Compound	Method	Remark	εs
Mg3As15S82 glass	ML-r2SCAN meta-GGA	a learned potential made the glass	6.05
Al0.54Hf0.46O0.517N0.809 glass	ML-r2SCAN meta-GGA	a learned potential made the glass	16.8
amorphous Co72Zn28 oxynitride with 15% N	ML-r2SCAN meta-GGA	a learned potential made the glass	14.0
Zr57Si30C13 glass (ρ = 3.017 g/cm³)	ML-r2SCAN meta-GGA	a learned potential made the glass	18.0
Al0.82La0.18O0.6N0.6 glass	ML-r2SCAN meta-GGA	a learned potential made the glass	13.3
amorphous Ni76Zr12Si12 oxide	ML-r2SCAN meta-GGA	a learned potential made the glass	12.4
55.9Ta2O5·18Y2O3·19.8MgO·6.3Nb2O5 glass	ML-r2SCAN meta-GGA	a learned potential made the glass	18.6
amorphous La59S41 oxide	ML-r2SCAN meta-GGA	a learned potential made the glass	15.2
Ge10Sb23Se62S5 glass	ML-r2SCAN meta-GGA	a learned potential made the glass	16.8
Hf0.48Al0.36Si0.16O0.854N0.644 glass	ML-r2SCAN meta-GGA	a learned potential made the glass	15.6
57.8ZnO·26.6ZrO2·12.1Ta2O5·3.5La2O3 glass	ML-r2SCAN meta-GGA	a learned potential made the glass	19.2
Si27Te27S46 glass	ML-r2SCAN meta-GGA	a learned potential made the glass	7.19
60.2SiO2·20.5B2O3·19.3ZrO2 glass	ML-r2SCAN meta-GGA	a learned potential made the glass	5.23
78.8TeO2·21.2Sc2O3 glass	ML-r2SCAN meta-GGA	a learned potential made the glass	17.8
45In2O3·21.7Al2O3·33.3ZnO glass	ML-r2SCAN meta-GGA	a learned potential made the glass	13.6
amorphous Si55Y16Zr16Sr13 oxide	ML-r2SCAN meta-GGA	a learned potential made the glass	9.4
amorphous Si78Zr22 oxynitride with 20% N	ML-r2SCAN meta-GGA	a learned potential made the glass	7.17
amorphous Zr71La13Hf11Si5 oxynitride with 22% N	ML-r2SCAN meta-GGA	a learned potential made the glass	25.0
As33Se67 glass	ML-r2SCAN meta-GGA	a learned potential made the glass	10.6
74.2ZnO·21.4Al2O3·4.4In2O3 glass	ML-r2SCAN meta-GGA	a learned potential made the glass	11.0
Sb52Te38Se10 glass	ML-r2SCAN meta-GGA	a learned potential made the glass	41.8
amorphous Mo94F6 oxide	ML-r2SCAN meta-GGA	a learned potential made the glass	13.6
74Al2O3·26Nb2O5 glass	ML-r2SCAN meta-GGA	a learned potential made the glass	12.2
(SnO2)0.71(In2O3)0.155(Ga2O3)0.135 glass	ML-r2SCAN meta-GGA	a learned potential made the glass	14.5
60.2Ta2O5·37.4HfO2·2.4La2O3 glass	ML-r2SCAN meta-GGA	a learned potential made the glass	18.5
Si91N9 glass (at.%, ρ = 2.456 g/cm³)	ML-r2SCAN meta-GGA	a learned potential made the glass	17.5
amorphous Hf55Si31Ta14 oxide	ML-r2SCAN meta-GGA	a learned potential made the glass	12.3
50.7HfO2·20.1La2O3·17.9Al2O3·11.2Ta2O5 glass	ML-r2SCAN meta-GGA	a learned potential made the glass	18.5
Si17Sb46Te19Se18 glass	ML-r2SCAN meta-GGA	a learned potential made the glass	24.4
amorphous Sc79Ca12N9 oxide	ML-r2SCAN meta-GGA	a learned potential made the glass	19.1
Ge12Si55Te33 glass	ML-r2SCAN meta-GGA	a learned potential made the glass	15.2
(ZnO)0.84(SiO2)0.16 glass	ML-r2SCAN meta-GGA	a learned potential made the glass	10.8